Estimates, from a fitted model

Columns: ML-estimated forbidden gap [electronvolts]; ML-estimated average volume per atom [Å³]
Eu0.97Ce0.03Ga2Te4: 1.16 32.1
KBaCO3F [P-6m2]: 6.31 17.09
Rb0.96K0.04DyS2: 3.79 27.2
MgP4O6Br10: 5.02 26.1
LiNbSe2: 1.00 17.80
Ru0.06Ir0.94S2: 0.84 16.63
MgN4O11: 4.03 13.22
Cs2ScTe6Pd3 [Fmmm]: 0.43 31.8
HfO1.36Se0.64: 3.04 14.64
Ba0.99Sr0.01Te: 3.33 42.0
BaMgSn0.3Ge0.7S4: 3.08 25.5
Gd0.5Eu0.5H2NO5: 3.73 10.42
Cd0.75Hg0.25S: 1.80 25.1
Mo0.74W0.26S2 [P63/mmc]: 1.95 17.67
Pr3WO6I3: 2.67 20.0
Bi1.96B0.04O3: 3.00 16.25